Every entry in this file is a machine-learned estimate of what the listed functional would return, not a calculated or measured result. Some random noise has been added.

In this work, the interfacial work of separation for Sb (0001) on Ta2O5 (100) with Cl impurities at 1.3e15 cm⁻² between them (remark: not checked against measurements) at the estimated r²SCAN level is 0.29 J/m2.
Based on estimated HSE06, the binding energy E$_{b}$ for neutral defects (positive = bound) for the Ni$_\text{La}$-V$_\text{Al}$ associate in rhombohedral LaAlO$_{3}$ (R$\bar{3}$c) is estimated at -0.1 eV.
For a single Na interstitial at the boundary between Si (111) and a film of Pd2Ge (remark: an idealized interface), the interfacial segregation energy at the estimated r²SCAN level of theory is -0.9 eV.
We report the estimated HSE06 complex binding energy for neutral defects (positive = bound) for a nearest-neighbor Mn$_\text{i}$–Co$_\text{i}$ pair in zinc-blende InP (F$\bar{4}$3m) as 1.7 eV.
Within the estimated r²SCAN approximation, the segregation energy (negative when the best interface site is more stable than a site inside the semiconductor) for one Pt atom in an interstitial position sitting between the amorphous TaYO4 film and the Si (100) surface (remark: an idealized interface; a learned potential made the glass) takes the value -0.7 eV.
In estimated r²SCAN+rVV10, the relaxed work of separation (impurity left on the energetically preferred surface) associated with Ag (111) on rock salt-structured TaN (001) with B at 5.7 atoms per nm² between them (remark: this method has passed no lab check, and failed one on pairs that react) is 2.3 J/m2.
